ML estimates for possibly hypothetical materials (not first-principles results).

formula & space group & system & theory & remark & result \\
\hline
Rh solute in Cu at 450 K & - & - & ML-r2SCAN meta-GGA & - & Gibbs free energy of grain boundary segregation -0.1 eV \\
Al$_{2}$Te$_{2}$Se(0 1 0) slab & Imm2 & from the bulk band edges & ML-r2SCAN+rVV10 & - & VBM depth below vacuum 6.1 eV \\
Sc$_{2}$Te$_{2}$Se(1 0 0) slab & Imm2 & from the bulk band edges & ML-r2SCAN+rVV10 & - & VBM depth below vacuum 5.2 eV \\
glassy SiO$_{2}$-Ga$_{2}$O$_{3}$-SnO$_{2}$ (30.9 mol% SnO$_{2}$ and 23.5 mol% Ga$_{2}$O$_{3}$, balance SiO$_{2}$) & - & - & ML-r2SCAN+rVV10 & a learned potential made the glass & formation energy E$_{f}$ -2.3 eV per atom \\